Surrogate-model predictions

- wurtzite BeO, As on O's site next to Li on Be's site: ML-predicted HSE06 binding energy of the pair in charge state +2 3.49 eV